Q: What does ML-r2SCAN on a learned potential's paths give for Cl$_\text{i}$ migration in La$_3$Hf$_2$O$_8$Cl in C2/c (ion charge: -1, path: the easiest)?
A: The diffusion barrier is 0.50 eV.

Q: What does ML-r2SCAN, from the Fermi surface give for Gd$_3$Hf$_2$ScTe$_8$ in P3m1?
A: The mean plasma energy ħω_p is 1.71 eV.